Task: estimate the ML model of the study of adsorption in HSE06 (starting from r²SCAN's structures) result for ScAu2Al3(11-3) (C2/m, No. 12).
Answer: HSE06 adsorption energy of Cl -1.8 eV

Task: estimate the ML-RPBE result for the (11-3) surface of SrZnGe2 (P21/m).
Answer: carbon adsorption energy calculated with the RPBE functional 3.6 eV

Task: estimate the ML-RPBE result for Zr7Ta2N9(01-18) (R-3m, No. 166).
Answer: carbon adsorption energy calculated with the RPBE functional 2.2 eV

Task: estimate the ML model of the study of adsorption in HSE06+D4 (starting from r²SCAN's structures) result for the (110) surface of LaCoGe3 (I4mm).
Answer: E_ads(F) from HSE06+D4 -1.7 eV

Q: What does ML-RPBE give for LaTh2Ru3(001) (Pmmn, No. 59)?
A: The sulfur adsorption energy calculated with the RPBE functional is -2.5 eV.

Q: What does an ML model of the study of adsorption in HSE06 (starting from r²SCAN's structures) give for Zr3NiGe3(111) (P42mc, No. 105)?
A: The HSE06 adsorption energy of S is -2.6 eV.

Q: What does ML-RPBE give for HfGaGe(021) (Cmcm, No. 63)?
A: The nitrogen adsorption energy calculated with the RPBE functional is -0.8 eV.

Task: estimate the ML model of the study of adsorption in HSE06 (starting from r²SCAN's structures) result for NiRhIr(010) (Imm2, No. 44).
Answer: CO adsorption energy (HSE06) -2.1 eV

Task: estimate the ML model of the study of adsorption in HSE06 (starting from r²SCAN's structures) result for DyRh3Si2(11-20) (P6/mmm, No. 191).
Answer: HSE06 adsorption energy of Cl -2.1 eV

Task: estimate the ML-RPBE result for Co3Ni8Rh4(100) (C2/m, No. 12).
Answer: hydrogen adsorption energy calculated with the RPBE functional -0.4 eV

Task: estimate the ML model of the study of adsorption in HSE06 (starting from r²SCAN's structures) result for Na6CaSbS3IO14(212) (P-1, No. 2).
Answer: NH3 adsorption energy (HSE06) -0.9 eV

Task: estimate the ML model of the study of adsorption in HSE06 (starting from r²SCAN's structures) result for Bi2CuC2O8(010) (Cm, No. 8).
Answer: HSE06 adsorption energy of H -0.7 eV

Task: estimate the ML-RPBE result for Nb6GeC4(130) (Cmcm, No. 63).
Answer: hydrogen adsorption energy calculated with the RPBE functional -0.9 eV

Task: estimate the ML-RPBE result for GeSb4Se7(0001) (P-3m1, No. 164).
Answer: RPBE adsorption energy of CO 0.0 eV

Q: What does ML-RPBE give for the (001) surface of NbNi6AgPt2O14 (C2/m)?
A: The RPBE adsorption energy of CO is -0.8 eV.

Q: What does ML-RPBE give for In2Ge(101) (I4/mmm, No. 139)?
A: The oxygen adsorption energy calculated with the RPBE functional is 0.6 eV.

Q: What does an ML model of the study of adsorption in HSE06 (starting from r²SCAN's structures) give for Th2Zr2Ti3V3B10(10-14) (R-3m, No. 166)?
A: The NH3 adsorption energy (HSE06) is -1.3 eV.

Task: estimate the ML model of the study of adsorption in HSE06+D4 (starting from r²SCAN's structures) result for the (11-20) surface of YTa3AgBe (R3m).
Answer: E_ads(S) from HSE06+D4 -3.8 eV

Task: estimate the ML-r2SCAN result for Sc2NbN(112) (Immm, No. 71).
Answer: H adsorption energy (r2SCAN) -1.3 eV

Q: What does an ML model of the study of adsorption in HSE06 (starting from r²SCAN's structures) give for K3HfAl3Hg6Te16(103) (P4mm, No. 99)?
A: The HSE06 adsorption energy of S is -0.4 eV.

Q: What does ML-RPBE give for the (10-10) surface of HfRuAs2 (P63/mmc)?
A: The hydrogen adsorption energy calculated with the RPBE functional is -0.4 eV.

Q: What does ML-RPBE give for Sr4La2Al6Si3Pd6(101) (Pnma, No. 62)?
A: The carbon adsorption energy calculated with the RPBE functional is 2.6 eV.

Q: What does ML-RPBE give for Heusler Pd2ZrSn(111)?
A: The nitrogen adsorption energy calculated with the RPBE functional is -0.6 eV.

Q: What does ML-r2SCAN give for U2Co12Si7(11-21) (P-6, No. 174)?
A: The H adsorption energy (r2SCAN) is -0.9 eV.

Q: What does an ML model of the study of adsorption in HSE06 (starting from r²SCAN+rVV10's structures) give for Li2PrAgTe3(001) (Pnma, No. 62)?
A: The HSE06 adsorption energy of H is 1.3 eV.

Q: What does ML-RPBE give for Zr3Sn4Mo3PPt5(0001) (R3m, No. 160)?
A: The oxygen adsorption energy calculated with the RPBE functional is -0.2 eV.

Q: What does ML-BEEF-vdW, on RPBE's structures give for TaVGeC(0001) (P-3m1, No. 164)?
A: The adsorption energy ΔE_H calculated with the BEEF-vdW functional is -0.9 eV.

Task: estimate the ML model of the study of adsorption in HSE06 (starting from r²SCAN+rVV10's structures) result for the (10-10) surface of Sc4Ga3Si4Ag (P-3).
Answer: HSE06 adsorption energy of O -1.7 eV

Task: estimate the ML-RPBE result for the (11-21) surface of NdAlFe2Co5 (P-62m).
Answer: RPBE adsorption energy of OH -1.1 eV

Q: What does ML-RPBE give for ICuZn2(110) (Fm-3m, No. 225)?
A: The sulfur adsorption energy calculated with the RPBE functional is -0.6 eV.

Task: estimate the ML model of the study of adsorption in HSE06 (starting from r²SCAN's structures) result for Hg3(FeO3)2(101) (Pnnm, No. 58).
Answer: H2O adsorption energy (HSE06) -0.6 eV

Task: estimate the ML-RPBE result for NpLiRh(103) (Imma, No. 74).
Answer: hydrogen adsorption energy calculated with the RPBE functional -0.5 eV